compound & symmetry & method & result \\
\hline
monoclinic Ga$_2$VPdO$_6$ & C2/c, monoclinic & ML-r2SCAN+U & estimated minimum direct band gap 0.9 eV \\
tetragonal LaYPd$_5$Ge$_2$ & P4/mmm, tetragonal & ML-r2SCAN & interband ε$_2$ at 1.5 eV 27 \\